Q: What does ML-r2SCAN give for Be3SeS2 (space group Cc) (remark: without LO-TO splitting)?
A: The ω_max(Γ) is 630 cm-1.

Q: What does ML-HSE06 give for Ge3 Mn1 O24 P6 Sr2 (space group P1)?
A: The estimated energy band gap is 4.36 eV.

Task: estimate the ML-r2SCAN result for the (01-11) surface of Ir3B2 (space group R-3c).
Answer: E_surf 1.94 J/m2

Task: estimate the ML-r2SCAN result for Mn3Fe9Ir4Pd8 (space group P-1).
Answer: G 69 GPa

Q: What does ML-HSE06 give for the Ba1 Fe2 Nb2 O12 Pb3 (010) surface (space group Pmn2₁) (from the bulk band edges)?
A: The valence band maximum below the vacuum level is 6.16 eV.

Q: What does ML-HSE06 give for the yttrium oxysulfide (017) surface (space group Immm) (from the bulk band edges)?
A: The valence band maximum below the vacuum level is 5.93 eV.

Q: What does ML-r²SCAN+U give for Ca2 Ge1 Mn1 O6 (space group P2₁/c)?
A: The hole mass is 3.11 m0.

Q: What does ML-r2SCAN give for the Va_Mg⁰ defect in Mg16 Nb31 O96 V1 (space group P1) (in the magnesium-rich limit)?
A: The formation energy is 9.03 eV.

Task: estimate the ML-r²SCAN+rVV10 result for monolayer GeSe on Au(110).
Answer: rigid work of separation 1.11 J/m2

Task: estimate the ML-r2SCAN result for As4 Mg2 Ni3 O16 Zn1 (space group P2₁/c).
Answer: hole mass 12.2 m0

Q: What does ML-r2SCAN give for the Bi1 Pd8 (0001) surface (space group R3̄m)?
A: The E_vac − E_F is 4.75 eV.

Task: estimate the ML-r2SCAN result for BaSr3Te4O12 (space group P32) (at 300 K).
Answer: lattice thermal conductivity κ_pure of isotopically pure material 0.65 W/m-K

Task: estimate the ML-r2SCAN result for Co4 Sc3 Si4 (space group Immm).
Answer: plasma frequency ω_p 2.58 eV

Q: What does ML-r²SCAN+rVV10 give for tin niobate (space group R3c)?
A: The hole mass is 3.9 m0.

Task: estimate the ML-r²SCAN+rVV10 result for Ca2 H5 I1 N6 Pb1 S1 (space group P2₁/c).
Answer: hole mass 2.44 m0

Q: What does ML-HSE06 give for the As2 Ba1 S6 Si1 (001) surface (space group P2₁/c) (from the bulk band edges)?
A: The valence band maximum below the vacuum level is 6.20 eV.